Predictions of a model fitted to DFT for possibly hypothetical materials (not simulated directly):

formula & functional & remark & formation energy per atom [eV/atom] \\
\hline
Al$_{62}$La$_{15}$N$_{23}$ glass (density 2.510 g/cm³) & ML-r2SCAN+rVV10 & a learned potential made the glass & -0.65 \\